# Surrogate-model predictions

With ML-r²SCAN+U and HSE06, we obtain for MnHf(SO$_4$)$_3$ (space group R3c) an ε$_s$ of 7.2.
With ML-DFT-r2SCAN, we obtain for Ti$_2$V$_3$RuRh$_{22}$ (space group R-3m) a shear modulus of 152 GPa.
Calculations on amorphous Hf46Si39Fe15 oxynitride with 47% N with ML-r²SCAN+rVV10 (remark: a learned potential made the glass) yield a Young's modulus of elasticity of 147 GPa.
With ML-DFT-r2SCAN, we obtain for the (101) surface of La$_2$Ba$_2$O$_3$Se$_2$ (space group I4/mmm) (from the bulk band edges) an ionization energy of 3.79 eV.
With ML-RPBE, we obtain for the (100) surface of Pd8AuGe2 (space group C2/m) a RPBE adsorption energy of C of 2.98 eV.
Calculations on the (101) surface of TbIrC (space group P4$_2$/mmc) with ML-DFT-r2SCAN yield a surface formation energy of 1.70 J m⁻².
With an ML model of a learned potential, we obtain for amorphous Ge39Si17Te39S5 a volumetric mass density of 4.65 g/cc.
With ML-DFT-PBEsol, we obtain for Ta$_6$VPd$_3$S$_{20}$O$_2$ (space group R3m) a ρ(300 K) of 148 μΩ cm.
Calculations on the (211) surface of Os$_2$AgGe$_2$ (space group P4/mbm) with ML-DFT-r2SCAN yield an electron work function of 4.75 eV.
Calculations on tetragonal CuAl$_2$(101) on a SnSe(100) [Pnma] substrate with ML-r²SCAN+rVV10 with HSE06 band edges (remark: this method failed a lab check) yield an electron Schottky barrier of 0.32 eV.
With ML-HSE06+SOC, we obtain for the GaP$_{0.1875}$As$_{0.8125}$/In$_{0.0625}$Al$_{0.8125}$Ga$_{0.125}$As heterojunction, (001) orientation, at the in-plane lattice constant of GaAs (remark: this method failed a lab check) a hole barrier from GaAs$_{0.8125}$P$_{0.1875}$ into In$_{0.0625}$Al$_{0.8125}$Ga$_{0.125}$As of 0.38 eV.
With ML-r²SCAN+rVV10, we obtain for InGa$_2$P$_3$ (space group Imm2) an electron band mass of 0.204 m0.
Calculations on the (172) surface of Ca4SSe3 (space group Pmn21) with ML-DFT-r2SCAN yield an ionization energy of 5.06 eV.
Calculations on Ga4B4Pd9Au2C2 (space group P-6m2) with ML-r²SCAN, quasi-harmonic to first order yield a mean linear thermal expansion coefficient at 300 K from r2SCAN of 11.8 ppm/°C.
With ML-DFT-r2SCAN, we obtain for ScIrPdAl (space group F-43m) a formation energy of -1.00 eV atom⁻¹.
Calculations on the (10-10) surface of Hf$_6$FeSb$_2$ (space group P-62m) with ML-r²SCAN+rVV10 yield a surface formation energy of 1.76 J m⁻².